Estimates, from a fitted model

For each compound: ML-estimated band gap E_g [electron volts]; ML-estimated fusion temperature [K]
Co3B(SO)3 is 1.72 1200
AlSbTe3 (P2_1/m) is 0.88 850
Cd0.94Zn0.06Te is 1.54 1300
EuLu2Te4 is 1.18 1700
KEr2AsS7 is 2.44 1100
Rb1.97Cs0.03Sn2Cd3S8 is 2.57 1100
P2ZnH16N8Cl4 is 5.63 500
HgO0.4S0.6 is 1.90 830
Rb0.5Cs2.5LaCl6 is 6.58 1000
Sr5Ca4Sm8O21 is 5.00 2300
Sn0.8Ge0.2S2 is 2.69 980
GaBiS3 is 1.83 1100
InN0.9995O0.0005 is 0.76 1700
TlHgI3 is 2.37 520
Na2MgSiS4 is 4.23 1200
Ni0.6Fe0.4O is 2.75 1800
Cs3In2Br9 (P-3m1) is 3.58 800
InSb2S3.7O0.3Cl is 1.90 850
Cd3AsS4Cl is 2.57 1000
Ba3SnBi2Se8 is 0.87 1300
MgTl2Sn0.85Si0.15O4 is 2.92 1200
RbBi5PbO9 is 2.52 1000
BaLaCuS3 is 2.38 1600
CuGa0.71In0.29Te2 is 1.19 1100
Eu3Al4S9 is 2.49 1600
CuInSe0.15S1.85 is 1.41 1300
BaMg1.7Eu0.3Sb2 is 0.63 1500
BaV4Pd3O12 is 0.42 1500
AgBi3P2S10 is 1.53 950
Fe4BrCl3O4 is 2.30 1000
Ca1.8Eu0.2Sn is 0.73 1500
B0.43I4C0.57 is 2.27 370